Machine-learning estimates, not calculations

ML-estimated HSE06 run on monoclinic HfO2 in P21/c, nearest-neighbor pair of a vacant Hf site and Se at an O site (remark: shallow levels aren't counted) finished: transition level above valence band (+4/+2) = 1.49 eV